crystal	symmetry	system	method	remark	ionization potential [eV]
Ba2As2ReO9	P-1	(011) surface, from the bulk band edges	ML-r2SCAN	-	4.35
barium neodymium indium sulfide Ba3NdInS6	R-3c	(05-54) surface, from the bulk band edges	ML-r²SCAN+rVV10	4f levels left out	5.17
CaGeN2	Pna2_1	(010) surface, from the bulk band edges	ML-HSE06	-	4.92
copper iron niobium oxide CuFe2Nb3O12	P-1	(010) surface, from the bulk band edges	ML-r²SCAN+U	-	7.23
AmBaO8P2	C2/c	(11-1) surface, from the bulk band edges	ML-r2SCAN	-	6.73
Na2Se2SnTe	Imm2	(010) surface, from the bulk band edges	ML-HSE06	-	5.17
lithium nickel oxide LiNi3O6	C2/m	(201) surface, from the bulk band edges	ML-r2SCAN	-	6.44
LiN3	R-3m	(11-20) surface, from the bulk band edges	ML-r2SCAN	-	5.87